ML estimates for real and hypothetical materials:

ML-r²SCAN run on Gd₄SnAs₇Pd₈ (I4/mmm, no. 139) finished: product of resistivity and electron mean free path along the most favourable axis = 17.9 ×10⁻¹⁶ Ω m²
ML-r²SCAN run on ZrFe₂Ru intermetallic (P4/mmm, no. 123) finished: product of resistivity and electron mean free path along the most favourable axis = 12.7 ×10⁻¹⁶ Ω m²
ML-r²SCAN run on ordered CaPt₂Sb₁.₅As₀.₅ (P4̄m2, no. 115) finished: product of resistivity and electron mean free path along the most favourable axis = 14.5 ×10⁻¹⁶ Ω m²
ML-r²SCAN run on Mg₂MnFe₆ intermetallic (P4₂/mnm, no. 136) finished: product of resistivity and electron mean free path along the most favourable axis = 13.3 ×10⁻¹⁶ Ω m²
ML-r²SCAN run on Zr₆MnRu₅ intermetallic (Immm, no. 71) finished: product of resistivity and electron mean free path along the most favourable axis = 17.8 ×10⁻¹⁶ Ω m²
ML-r²SCAN run on yttrium rhodium telluride (Y₇Rh₂Te₂) (P4/mmm, no. 123) finished: product of resistivity and electron mean free path along the most favourable axis = 27.3 ×10⁻¹⁶ Ω m²
ML-r²SCAN run on Ca2FePtSn4 (Amm2) finished: product of resistivity and electron mean free path along the most favourable axis = 20.8 ×10⁻¹⁶ Ω m²
ML-r²SCAN run on SrNi3Si2 (P63/mmc) finished: product of resistivity and electron mean free path along the most favourable axis = 8.3 ×10⁻¹⁶ Ω m²
ML-r²SCAN run on Au₁₂Rh₁₈Ga₂₅Ta₃Zr₂ (P1, no. 1) finished: product of resistivity and electron mean free path along the most favourable axis = 19.7 ×10⁻¹⁶ Ω m²
ML-r²SCAN run on Cu₃YZn₄ intermetallic (P4/mmm, no. 123) finished: product of resistivity and electron mean free path along the most favourable axis = 8.4 ×10⁻¹⁶ Ω m²
ML-r²SCAN run on La₄AuAl₃ intermetallic (P4/mmm, no. 123) finished: product of resistivity and electron mean free path along the most favourable axis = 19.1 ×10⁻¹⁶ Ω m²
ML-r²SCAN+rVV10 run on SrPdBi₃ intermetallic (Pmn2₁, no. 31) finished: product of resistivity and electron mean free path along the most favourable axis = 20.1 ×10⁻¹⁶ Ω m²
ML-r²SCAN run on Y₄MgIn₃ intermetallic (P4/mmm, no. 123) finished: product of resistivity and electron mean free path along the most favourable axis = 24.4 ×10⁻¹⁶ Ω m²
ML-r²SCAN run on Ca₆LaGa₉Cu₂ intermetallic (Immm, no. 71) finished: product of resistivity and electron mean free path along the most favourable axis = 19.1 ×10⁻¹⁶ Ω m²
ML-r²SCAN run on lanthanum nickel germanide (La₂NiGe₂) (C2/m, no. 12) finished: product of resistivity and electron mean free path along the most favourable axis = 31.7 ×10⁻¹⁶ Ω m²
ML-r²SCAN run on TbYB2P (P63/mmc) finished: product of resistivity and electron mean free path along the most favourable axis = 14.5 ×10⁻¹⁶ Ω m²